Estimated by a model fitted to DFT

Compound, Symmetry, Case, Functional, Remark, Result
h-BN, P63/mmc, nearest-neighbour configuration of one F atom in place of a host N atom and a vacant N site, surrogate HSE06, shallow levels aren't counted, CBM-referenced depth of ε(0/-1) 1.39 eV
"zircon, ZrSiO4", -, Ga on O's site next to interstitial Li, ML-predicted HSE06, shallow levels aren't counted, charge transition level (+2/+1) below the conduction band minimum 3.55 eV
α-quartz SiO2, -, Cu interstitial beside an O vacancy, ML-HSE06, shallow levels aren't counted, +4/+3 level below the conduction band minimum 7.36 eV
4H-SiC, P63mc, "extra, interstitial K atom beside a F_i interstitial", ML-estimated HSE06, shallow levels aren't counted, CBM-referenced depth of ε(+2/0) 2.59 eV